According to ML-r2SCAN with HSE06's shift, amorphous Se60Ba40 oxynitride with 39% N (remark: a learned potential made the glass; this method failed a lab check) has a predicted Tauc optical gap of 3.51 eV.
According to ML-r2SCAN with HSE06's shift, non-crystalline Si14P36Te7Se43 (remark: a learned potential made the glass; this method failed a lab check) has a predicted Tauc optical gap of 1.57 eV.
According to ML-r2SCAN with HSE06's shift, non-crystalline (SiO2)0.482(WO3)0.471(Y2O3)0.047 (remark: a learned potential made the glass; this method failed a lab check) has a predicted Tauc optical gap of 4.39 eV.
At the ML-r2SCAN with HSE06's shift level, non-crystalline Sb17P9Te70Se4 (remark: a learned potential made the glass; this method failed a lab check) shows a predicted Tauc optical gap of 0.52 eV.
At the ML-r2SCAN with HSE06's shift level, non-crystalline Ge17As41Te42 (remark: a learned potential made the glass; this method failed a lab check) shows a predicted Tauc optical gap of 0.68 eV.
At the ML-r2SCAN with HSE06's shift level, amorphous Fe46Si35Nb19 oxide (remark: a learned potential made the glass; this method failed a lab check) shows a predicted Tauc optical gap of 4.35 eV.
According to ML-r2SCAN with HSE06's shift, non-crystalline Ge62P6Te16Se16 (remark: a learned potential made the glass; this method failed a lab check) has a predicted Tauc optical gap of 0.38 eV.
At the ML-r2SCAN with HSE06's shift level, non-crystalline (ZrO2)0.85(GeO2)0.15 (remark: a learned potential made the glass; this method failed a lab check) shows a predicted Tauc optical gap of 5.11 eV.